ML estimates:

With ML-r²SCAN, we obtain for a neutral oxygen vacancy in Ti<sub>6</sub>Al<sub>2</sub>O [Fm-3m, cubic] (under oxygen-rich conditions) a formation energy of 6.1 eV. With ML-r²SCAN, we obtain for a-Zr<sub>0.89</sub>P<sub>0.11</sub>O<sub>1.52</sub>N<sub>0.357</sub> (remark: a learned potential made the glass) an ε(0) of 23. With ML-r2SCAN+U, we obtain for CoCrO<sub>4</sub>H<sub>2</sub> [P-3m1, trigonal] (remark: without LO-TO splitting) an ω<sub>max</sub>(Γ) of 2930 cm-1. Calculations on U<sub>6</sub>Ge<sub>5</sub> [Ibam, orthorhombic] with ML-GGA-PBEsol yield a ρ(300 K) of 212 μΩ cm.